| crystal | method | remark | electron barrier [eV] |
|---|---|---|---|
| monolayer ZrS2 on PtTe | ML-r2SCAN+rVV10 with HSE06 band edges | this method failed a lab check | 0.29 |
| monolayer SnS on TiC(100) | ML-r2SCAN+rVV10 with HSE06 band edges | this method failed a lab check | 1.35 |
| monolayer GeS supported on Pd (111) | ML-r2SCAN+rVV10 with HSE06 band edges | this method failed a lab check | 1.07 |
| monolayer HfSe2 on Pd(110) | ML-r2SCAN+rVV10 with HSE06 band edges | this method failed a lab check | 0.40 |
| monolayer SnSe supported on Cu (111) | ML-r2SCAN+rVV10 with HSE06 band edges | this method failed a lab check | 0.71 |
| monolayer phosphorene supported on VS<sub>2</sub> | ML-r2SCAN+rVV10 with HSE06 band edges | this method failed a lab check | 1.28 |
| monolayer WSSe (S side down) on Os(10-10) | ML-r2SCAN+rVV10 with HSE06 band edges | this method failed a lab check | 0.73 |
| monolayer h-BN on Y(0001) | ML-r2SCAN+rVV10 with HSE06 band edges | this method failed a lab check | 1.44 |